Machine-learning estimates, not calculations

With ML-estimated r2SCAN+rVV10, we obtain for P63/m Nb3Te4(10-10) on Ama2 Sr2GeSe4(100) (remark: this method failed a lab check: work of separation) a work of separation of 0.78 J/m².